Cu$_{27}$Ge$_{27}$Au$_{11}$ (P$\bar{6}$)
functional: ML-DFT-r2SCAN
bulk modulus B: 111 GPa

Li$_{2}$GdIO$_{6}$ (R$\bar{3}$)
functional: ML-DFT-HSE06
electronic dielectric constant: 3.4